Surrogate-model predictions

GaP, Sc substituting for Ga paired with Zr substituting for Ga (ScGa–ZrGa) / ML-estimated DFT-HSE06 (remark: shallow levels aren't counted) / ε(0/1-) − E_v 2.15 eV
cubic BAs (F-43m), Sn on B's site next to interstitial Na / estimated DFT-HSE06 (remark: shallow levels aren't counted) / ε(2+/0) − E_v 1.63 eV
HfSiO4 (I41/amd), La on Hf's site next to Y on Hf's site / ML-predicted DFT-HSE06 (remark: shallow levels aren't counted) / ε(0/1-) − E_v 0.63 eV
HfZrO4 (Pc), Li on Hf's site next to Y on Hf's site, an ordered alloy / estimated DFT-HSE06 (remark: shallow levels aren't counted) / ε(2-/4-) − E_v 1.93 eV